Estimates, from a fitted model

# ML-estimated energy gap [electron volts]; ML-estimated bulk modulus [GPa]; ML-estimated Debye temperature [K]; ML-estimated point of fusion [K]; ML-estimated highest phonon frequency [cm⁻¹]
Sr$_3$B$_{0.75}$AsN$_{0.25}$O$_3$: 2.4, 55, 326, 1760, 1307
IKO$_5$Si: 4.3, 43.3, 336, 1000, 964
Al$_2$EuS$_4$: 3.0, 43.2, 303, 1583, 486
As$_2$O$_6$Sn [C2/c]: 4.0, 47.3, 315, 1051, 904
B$_8$Cd$_{12}$O$_{58}$Sn$_{17}$: 3.5, 151, 406, 1701, 1126
Sb$_{0.4}$As$_{1.6}$Rh: 1.0, 147, 390, 1459, 299
AuK: 1.8, 20.3, 147, 895, 101
Ag$_2$Cl$_3$K: 3.9, 24.9, 163, 648, 183
Tl$_{0.3}$Cu$_{0.7}$AlSiSe$_4$: 2.3, 39.1, 231, 1074, 497
SbTeRh$_{0.8}$Co$_{0.2}$: 0.37, 114, 302, 1413, 246
TlBi$_{0.92}$Ge$_{0.08}$S$_2$: 1.0, 30.3, 159, 914, 289
Cs2LiPdF6: 2.3, 31.3, 224, 875, 550
GeSeSi: 1.0, 35.6, 266, 1017, 431
CsGa$_3$Se$_5$: 2.7, 22.0, 179, 1152, 299
As2DyLi3: 1.0, 53, 365, 1637, 359
NdMnO2: 1.5, 113, 353, 2015, 469
Nb2Tl4O11: 2.4, 145, 311, 1441, 793
Zn$_{0.8}$Ba$_{0.2}$O: 3.4, 112, 374, 1821, 639
Mo$_2$NaO$_8$Tm: 3.8, 88, 342, 1376, 914
Al$_2$BrCl$_{0.7}$I$_{0.3}$O$_2$: 5.4, 31.0, 290, 1154, 952
As7Cs9Ga3K3: 1.0, 16.8, 136, 896, 262
S$_3$SiSr [P6$_3$/mmc]: 3.9, 37.4, 287, 1264, 607
As$_4$Ca$_3$In$_2$: 0.9, 49.9, 263, 1490, 250
BaIn4Se7: 2.1, 32.8, 185, 1244, 243
Al$_{1.9}$Ga$_{0.1}$O$_3$: 8.3, 240, 960, 2058, 818
AgO$_7$S$_2$Sb: 3.8, 29.9, 244, 692, 1165
Ag$_{0.03}$Cu$_{1.97}$ZnGeSe$_4$: 1.3, 67, 264, 1137, 268
SrC0.02Si5.98N8: 3.7, 157, 736, 2124, 1143
Be$_6$Mn$_2$S$_{22}$Si$_3$Zn$_8$: 3.5, 75, 388, 1472, 594
Sc0.91Si0.09N: 1.7, 208, 804, 2675, 667
Cu$_3$LaSe$_3$: 1.1, 65, 239, 1388, 214
CsTi$_{1.07}$W$_{0.93}$O$_6$: 3.2, 89, 355, 1525, 1002